# ML estimates

ML-r2SCAN run on La9Al3N2 (P-3m1) finished: negative ratio of transverse to axial strain = 0.24
ML-r2SCAN+rVV10 run on Ru3Ta2Ge2 (R3m, No. 160) finished: energy distance from the lowest conduction band to the next = 0.6 eV